ML-DFT-r2SCAN gives Mg$_5$NpN$_5$ (C2, #5) (T/K = 300) an isotopically pure lattice thermal conductivity of 8 W/(m·K).
ML-DFT-r2SCAN predicts that SiAl$_2$O$_4$ (Pnma, #62) (temperature: 300) has a κ$_L$ (avg., isotopically pure, 300 K, r2SCAN-BTE) of 18 W/(m·K).
ML-DFT-r2SCAN predicts that GaBiN$_2$ (I$\bar{4}$2d, #122) (T/K = 300) has an isotopically pure lattice thermal conductivity of 7 W/(m·K).
ML-DFT-r2SCAN predicts that LiBH$_4$ (P4$_2$/m, #84) has a κ$_L$ (avg., isotopically pure, 300 K, r2SCAN-BTE) of 2.4 W/(m·K).
ML-r²SCAN+rVV10 gives FrSc$_7$In$_6$S$_{20}$ (C2/m, #12) a κ$_L$ (avg., isotopically pure, 300 K, r2SCAN-BTE) of 1.6 W/(m·K).
ML-DFT-r2SCAN predicts that HfTiSiO6 (P21/c) (temperature: 300) has a κ$_L$ (avg., isotopically pure, 300 K, r2SCAN-BTE) of 5 W/(m·K).
ML-DFT-r2SCAN predicts that ZnCdS2 (P-4m2) (at 300 K) has an isotopically pure lattice thermal conductivity of 15 W/(m·K).
ML-DFT-r2SCAN gives ZnHf$_2$O$_5$ (Cmc2$_1$, #36) (temperature: 300) a κ$_L$ (avg., isotopically pure, 300 K, r2SCAN-BTE) of 5 W/(m·K).
ML-DFT-r2SCAN predicts that CuAlO$_2$ (P6$_3$/mmc, #194) has a κ$_L$ (avg., isotopically pure, 300 K, r2SCAN-BTE) of 63 W/(m·K).
ML-DFT-r2SCAN predicts that Y2TiO4Te (Pbcm) (at 300 K) has an isotopically pure lattice thermal conductivity of 4 W/(m·K).
ML-DFT-r2SCAN predicts that GaBiO4 (P21/c) (at 300 K) has an isotopically pure lattice thermal conductivity of 9 W/(m·K).
ML-r²SCAN+rVV10 predicts that Li$_2$CdSiTe$_2$S$_2$ (P1, #1) (temperature: 300) has a κ$_L$ (avg., isotopically pure, 300 K, r2SCAN-BTE) of 3 W/(m·K).
ML-r²SCAN+rVV10 gives MgCd2ZnTe4 (I-4) (at 300 K) an isotopically pure lattice thermal conductivity of 5 W/(m·K).
ML-r²SCAN+rVV10 gives BaSrGeTe2S2 (P21/c) (at 300 K) an isotopically pure lattice thermal conductivity of 0.7 W/(m·K).
ML-DFT-r2SCAN predicts that Ba$_3$Sr$_3$AcZn$_3$P$_7$ (Imma, #74) has a κ$_L$ (avg., isotopically pure, 300 K, r2SCAN-BTE) of 1.7 W/(m·K).
ML-DFT-r2SCAN gives Ba$_3$Pd$_2$Al$_2$O$_5$ (R$\bar{3}$c, #167) (temperature: 300) a κ$_L$ (avg., isotopically pure, 300 K, r2SCAN-BTE) of 1.7 W/(m·K).
ML-DFT-r2SCAN gives Be$_2$GeSiAs$_4$ (Pmn2$_1$, #31) (temperature: 300) a κ$_L$ (avg., isotopically pure, 300 K, r2SCAN-BTE) of 63 W/(m·K).
ML-DFT-r2SCAN gives CoAuF6 (P-1) (at 300 K) an isotopically pure lattice thermal conductivity of 3.1 W/(m·K).
ML-r²SCAN+rVV10 gives Mn$_2$Ga$_2$SeS$_4$ (P$\bar{3}$m1, #164) (T/K = 300) an isotopically pure lattice thermal conductivity of 5 W/(m·K).
ML-DFT-r2SCAN predicts that CaPd3O6 (Cmmm) (temperature: 300) has a κ$_L$ (avg., isotopically pure, 300 K, r2SCAN-BTE) of 42 W/(m·K).
ML-r²SCAN+rVV10 predicts that Ca2CdZnSe4 (I-42m) (at 300 K) has an isotopically pure lattice thermal conductivity of 2.0 W/(m·K).
ML-r²SCAN+rVV10 gives TlTiS$_4$ (P2$_1$/c, #14) a κ$_L$ (avg., isotopically pure, 300 K, r2SCAN-BTE) of 0.8 W/(m·K).
ML-DFT-r2SCAN gives BaSr$_2$ScN$_3$ (P2/c, #13) a κ$_L$ (avg., isotopically pure, 300 K, r2SCAN-BTE) of 2.2 W/(m·K).
ML-DFT-r2SCAN gives HoBe$_2$TeS$_2$O (P1, #1) (temperature: 300) a κ$_L$ (avg., isotopically pure, 300 K, r2SCAN-BTE) of 4 W/(m·K).